# A fitted model's guesses for materials that may not exist

## Al2F5 [R3m]
ML-HSE06 results
electronic dielectric constant: 2.05

## amorphous Ge9Sn5Se86
ML-r2SCAN+rVV10 results
remark: a learned potential made the glass
energy of formation: -0.04 eV/atom

## Ba3SrIn2 [Pmc21]
ML-r2SCAN results
plasma energy ħω_p: 1.39 eV

## glassy S16Sn5Te79
ML-r2SCAN+rVV10 results
remark: a learned potential made the glass
elastic modulus: 19.5 GPa

## ZrSiS/antimonene monolayer
ML-r2SCAN+rVV10 results
energy per unit area to separate the interface into unrelaxed slabs: 0.29 J m⁻²

## Li2In4ScAs3Se4 [Cmc21]
ML-r2SCAN+rVV10 results
shear modulus: 19.2 GPa

## Li2MgAs2 [Cmc21], As(Mg) center, defect formation energy minimized over growth conditions
ML-r2SCAN+rVV10 with HSE06 band edges results
remark: further charges may be stable
formation energy (EF = Eg/2): 1.47 eV

## BaAc2SiSe2 [Pmma]
ML-r2SCAN+rVV10 results
compression modulus: 51.3 GPa

## glassy TaOxNy (N/(N+O) = 0.18)
ML-r2SCAN results
remark: a learned potential made the glass
DC dielectric constant: 22.0

## amorphous Ge23Sb17Ga9Se51
ML-r2SCAN with HSE06's shift results
remark: a learned potential made the glass; this method failed a lab check
predicted optical band gap Eg from the Tauc plot: 0.94 eV

## SnZrO4 [P-1], (2-11) surface plane, from the bulk band edges
ML-HSE06 results
ionization potential: 8.32 eV

## BaAl2ThO6 [P-1]
ML-r2SCAN results
formation energy from the elements: -3.49 eV/atom